1. YLuAl6B8O24 (space group P222), temperature: 300: ML-r2SCAN meta-GGA isotropic average of the lattice thermal conductivity tensor at 300 K without isotopic disorder (phonon Boltzmann equation, r2SCAN meta-GGA) 7 W/m-K
2. Lu2ZnSe4 (space group Fd-3m): ML-r2SCAN+rVV10 isotropic average of the lattice thermal conductivity tensor at 300 K without isotopic disorder (phonon Boltzmann equation, r2SCAN meta-GGA) 5 W/m-K
3. S16SrZn15 (space group P21, no. 4): ML-r2SCAN+rVV10 isotropic average of the lattice thermal conductivity tensor at 300 K without isotopic disorder (phonon Boltzmann equation, r2SCAN meta-GGA) 7 W/m-K
4. Ga12K4P10Zn (space group I-43m, no. 217), temperature: 300: ML-r2SCAN meta-GGA isotropic average of the lattice thermal conductivity tensor at 300 K without isotopic disorder (phonon Boltzmann equation, r2SCAN meta-GGA) 5 W/m-K
5. Au2Ba3N2Se3 (space group R3m, no. 160): ML-r2SCAN+rVV10 isotropic average of the lattice thermal conductivity tensor at 300 K without isotopic disorder (phonon Boltzmann equation, r2SCAN meta-GGA) 1.0 W/m-K
6. NH4OCN (space group P4/nmm), at 300 K: ML-r2SCAN meta-GGA κ_lat without phonon-isotope scattering 5 W/m-K
7. CsGe7P15 (space group R3m), temperature: 300: ML-r2SCAN+rVV10 isotropic average of the lattice thermal conductivity tensor at 300 K without isotopic disorder (phonon Boltzmann equation, r2SCAN meta-GGA) 7 W/m-K
8. Ba3O6Te (space group P21/c, no. 14): ML-r2SCAN meta-GGA isotropic average of the lattice thermal conductivity tensor at 300 K without isotopic disorder (phonon Boltzmann equation, r2SCAN meta-GGA) 1.0 W/m-K
9. ordered K1.5Rb0.5SnHgTe4 (space group P1, no. 1): ML-r2SCAN+rVV10 isotropic average of the lattice thermal conductivity tensor at 300 K without isotopic disorder (phonon Boltzmann equation, r2SCAN meta-GGA) 0.27 W/m-K
10. Al2GeO5 (space group R-3, no. 148): ML-r2SCAN+rVV10 isotropic average of the lattice thermal conductivity tensor at 300 K without isotopic disorder (phonon Boltzmann equation, r2SCAN meta-GGA) 20 W/m-K
11. BiO6SrTeTl (space group F-43m, no. 216), evaluated at temperature T = 300 K: ML-r2SCAN meta-GGA κ_lat without phonon-isotope scattering 1.2 W/m-K
12. C3H14F5N (space group P-1, no. 2), evaluated at temperature T = 300 K: ML-r2SCAN meta-GGA κ_lat without phonon-isotope scattering 1.6 W/m-K